{"compound": "rhombohedral AlGaO3", "space_group": "R-3", "system": "substitutional magnesium on the aluminum site (MgAl)", "method": "ML-DD-RSH-CAM", "remark": "further charges may be stable", "transition level above valence band (+1/0) [eV]": 1.38}
{"compound": "triclinic Ag10Si4O13", "space_group": "P-1", "system": "substitutional chlorine on the oxygen site (ClO)", "method": "ML-hybrid DFT (HSE06)", "remark": "further charges may be stable", "transition level above valence band (+1/0) [eV]": 1.55}
{"compound": "orthorhombic Zr3MoN6", "space_group": "Pnma", "system": "antisite zirconium on the nitrogen sublattice (ZrN)", "method": "ML-r2SCAN with HSE06 band edges", "remark": "further charges may be stable", "transition level above valence band (+1/0) [eV]": 1.92}
{"compound": "tetragonal hafnium titanate", "space_group": "I41/a", "system": "hydrogen at an interstitial site (H_i)", "method": "ML-DD-RSH-CAM", "remark": "further charges may be stable", "transition level above valence band (+1/0) [eV]": 4.12}
{"compound": "rhombohedral InGaS2", "space_group": "R3m", "system": "substitutional lithium on the gallium site (LiGa)", "method": "ML-r2SCAN with HSE06 band edges", "remark": "further charges may be stable", "transition level above valence band (+1/0) [eV]": 0.16}
{"compound": "orthorhombic Ca2ZrO4", "space_group": "Pbam", "system": "substitutional niobium on the zirconium site (NbZr)", "method": "ML-r2SCAN with HSE06 band edges", "remark": "further charges may be stable", "transition level above valence band (+1/0) [eV]": 3.89}
{"compound": "Cd4BeS5", "space_group": "I-4", "system": "N on S's site", "method": "ML-hybrid DFT (HSE06)", "remark": "further charges may be stable", "transition level above valence band (+1/0) [eV]": 0.44}
{"compound": "rhombohedral Cs2Co2O5", "space_group": "R-3", "system": "vacancy on the cesium sublattice (VCs)", "method": "ML-hybrid DFT (HSE06)", "remark": "further charges may be stable", "transition level above valence band (+1/0) [eV]": 0.52}
{"compound": "ZnS", "space_group": "P63mc", "system": "Br on S's site", "method": "ML-hybrid DFT (HSE06)", "remark": "further charges may be stable", "transition level above valence band (+1/0) [eV]": 3.42}
{"compound": "hexagonal Sr2(NO3)(OH)3", "space_group": "P-62m", "system": "substitutional fluorine on the oxygen site (FO)", "method": "ML-DD-RSH-CAM", "remark": "further charges may be stable", "transition level above valence band (+1/0) [eV]": 2.54}
{"compound": "AgCuP2S6", "space_group": "C2/c", "system": "S on Cu's site", "method": "ML-hybrid DFT (HSE06)", "remark": "further charges may be stable", "transition level above valence band (+1/0) [eV]": 0.65}
{"compound": "orthorhombic Ba2MgBiSb", "space_group": "Cmc21", "system": "substitutional aluminum on the magnesium site (AlMg)", "method": "ML-hybrid DFT (HSE06)", "remark": "further charges may be stable", "transition level above valence band (+1/0) [eV]": 1.14}